Estimates, from a fitted model

Each compound, then its ML-estimated linear thermal expansion coefficient [10⁻⁶/K]
Cs2FeO10ReZr2 | 9
TiTl3Sn2SbS7 | 17
OTeZr2 | 11
BrClH6Mn5O4S2 | 16
Ca5P3O12.89Li0.89F0.09Cl0.01Br0.03 | 13
triclinic H2O9Re2Sr [P-1, triclinic] | 20
Co1.23Rh1.77O4 | 7.6
O12Sb4Si3 | 9
As3IrO9 | 10
orthorhombic LaCr0.59Mg0.41O3 [Pnma, orthorhombic] | 10
O3Zn2 | 10
IrNSnTa | 7.4
trigonal FeKMo2O8 [P-3, trigonal] | 16
monoclinic CaFeSi2Te6 [C2/c, monoclinic] | 15
C5YZr4 | 7.6
SmCO3F | 14